Estimates for ideal, clean interfaces

Pna21 CdP2(100) on Fm-3m LaN(100) by estimated r2SCAN+rVV10 -> interfacial work of separation 1.03 J m-2
Mo3Ga (111) (Pm-3n) grown on SmSI (0001) (R-3m) by estimated r2SCAN+rVV10 (remark: this method failed a lab check: work of separation) -> interfacial work of separation 0.87 J m-2
Cu (100) (Fm-3m) grown on YPtSb (100) (F-43m) by estimated r2SCAN+rVV10 (remark: this method failed a lab check: work of separation) -> interfacial work of separation 2.12 J m-2
NbN (10-11) (P-6m2) grown on PtSi (101) (Pnma) by estimated r2SCAN+rVV10 -> interfacial work of separation 3.33 J m-2
Ir2P (100) (Fm-3m) grown on Ga2Te5 (101) (I4/m) by estimated r2SCAN+rVV10 (remark: this method failed a lab check: work of separation) -> interfacial work of separation 3.03 J m-2
Al (111) (Fm-3m) grown on BaPd (010) (Cmcm) by estimated r2SCAN+rVV10 -> interfacial work of separation 1.32 J m-2
HfW2 (111) (Fd-3m) grown on AcH2 (111) (Fm-3m) by estimated r2SCAN+rVV10 -> interfacial work of separation 2.48 J m-2
CsCl (100) (Pm-3m) grown on SrHfO3 (010) (Pnma) by estimated r2SCAN+rVV10 -> interfacial work of separation 0.63 J m-2
BaNb7O9 (001) (P4/mmm) grown on MgMoN2 (10-12) (P63/mmc) by estimated r2SCAN+rVV10 (remark: this method failed a lab check: work of separation) -> interfacial work of separation 1.54 J m-2
ZrO2 (100) (polar orthorhombic hafnia type) covered by Ca (111) by estimated r2SCAN+rVV10 (remark: this method failed a lab check: a work of adhesion's change between two substrates) -> interfacial work of separation 1.68 J m-2
GaN (0001)A (P63mc) grown on MgI2 (0001) (P-3m1) by estimated r2SCAN+rVV10 -> interfacial work of separation 0.17 J m-2
SrSn (111) (Cmcm) grown on InTe (110) (Fm-3m) by estimated r2SCAN+rVV10 -> interfacial work of separation 1.02 J m-2